Surrogate-model predictions

film of MgO(100) [Fm-3m] on Ag2GeS3(110) [Cmc21] by ML-estimated r²SCAN+rVV10 → W_sep 0.6 J/m^2
film of Co2MnGe(100) [Fm-3m] on Ru(10-10) [P63/mmc] by ML-estimated r²SCAN+rVV10 → W_sep 5.2 J/m^2
film of NbP(001) [I41md] on HfW2(100) [Fd-3m] by ML-estimated r²SCAN+rVV10 → W_sep 4.5 J/m^2
film of Rh2P(110) [Fm-3m] on LiTl(110) [Pm-3m] by ML-estimated r²SCAN+rVV10 → W_sep 2.2 J/m^2
film of NbRu(110) [P4/mmm] on Pd(100) [Fm-3m] by ML-estimated r²SCAN+rVV10 → W_sep 5.4 J/m^2
film of CuTe(001) [Pmmn] on Ga3PO7(11-20) [R3m] by ML-estimated r²SCAN+rVV10 (remark: this method failed a lab check: work of separation) → W_sep 0.3 J/m^2
film of MgV2O6(001) [C2/m] on PtO2(010) [Pnnm] by ML-estimated r²SCAN+rVV10 → W_sep 1.9 J/m^2
film of LaRh2(110) [Fd-3m] on SrRuO3(100) [Pnma] by ML-estimated r²SCAN+rVV10 → W_sep 3.5 J/m^2
film of PtS(101) [P42/mmc] on CaMg2N2(10-11) [P-3m1] by ML-estimated r²SCAN+rVV10 → W_sep 1.3 J/m^2
film of Co(10-11) [P63/mmc] on CrO2(101) [P42/mnm] by ML-estimated r²SCAN+rVV10 → W_sep 2.4 J/m^2
Pt3Sn(111) on Al-ended Ti3AlC2(0001) (312 MAX structure) by ML-estimated r²SCAN+rVV10 (remark: this method has passed no lab check, and failed one on pairs that react) → W_sep 3.7 J/m^2
film of NbRu(111) [P4/mmm] on TaSb2(10-1) [C2/m] by ML-estimated r²SCAN+rVV10 → W_sep 2.9 J/m^2
film of YPd3(100) [Pm-3m] on ZnSe(100) [F-43m] by ML-estimated r²SCAN+rVV10 (remark: this method failed a lab check: work of separation) → W_sep 1.7 J/m^2
Na(110) on top of Ca-terminated CaTiO3(010) by ML-estimated r²SCAN+rVV10 (remark: this method failed a lab check: a work of adhesion's change between two substrates) → W_sep 0.5 J/m^2
film of Sb(0001) [R-3m] on GaSb(111)A [F-43m] by ML-estimated r²SCAN+rVV10 (remark: this method failed a lab check: work of separation) → W_sep 0.6 J/m^2
Pm-3m ErMg(100) on Fm-3m NbC(100) by ML-estimated r²SCAN+rVV10 → W_sep 2.5 J/m^2
film of Y2C3(100) [I-43d] on CoPt(001) [P4/mmm] by ML-estimated r²SCAN+rVV10 → W_sep 3 J/m^2
film of HgF2(110) [Fm-3m] on DyCl3(010) [Cmcm] by ML-estimated r²SCAN+rVV10 → W_sep 0.3 J/m^2
film of TeO3(01-12) [R-3c] on Ca3SnO(110) [Pm-3m] by ML-estimated r²SCAN+rVV10 → W_sep 4.1 J/m^2
film of Al2O3(11-23) [R-3c] on RbSmSe2(10-14) [R-3m] by ML-estimated r²SCAN+rVV10 → W_sep 1.4 J/m^2
film of La2O3(0001) [P-3m1] on Ba2PCl(10-14) [R-3m] by ML-estimated r²SCAN+rVV10 → W_sep 0.7 J/m^2
film of Al(111) [Fm-3m] on AlPO4(10-10) [P3121] by ML-estimated r²SCAN+rVV10 (remark: this method failed a lab check: work of separation) → W_sep 0.6 J/m^2
I4/m Hf5Te4(110) on Fm-3m HfB12(100) by ML-estimated r²SCAN+rVV10 → W_sep 2 J/m^2
film of Al(111) [Fm-3m] on Bi2MgO6(101) [P42/mnm] by ML-estimated r²SCAN+rVV10 (remark: this method failed a lab check: work of separation) → W_sep 8.4 J/m^2